Estimates, from a fitted model

For each compound: ML-estimated bandgap [eV]; ML-estimated highest Γ-point phonon frequency [meV]
CsIn$_3$K$_2$Se$_6$ | 2.52 30.2
La$_{0.7}$Cd$_{2.3}$Se$_4$ | 1.52 26.8
SrGeAg2O4 | 2.13 90.5
Na$_2$Ge$_{0.4}$Si$_{0.6}$BaS$_4$ | 3.82 64.6
As$_2$Sr$_3$ | 1.17 22.1
MgLi$_2$Sn$_{0.3}$Si$_{0.7}$S$_4$ | 3.49 67.0
Hg$_{0.3}$Mn$_{0.7}$Ga$_2$Se$_4$ | 2.16 34.9
In$_8$Se$_{0.93}$Te$_{14.07}$ | 0.93 23.9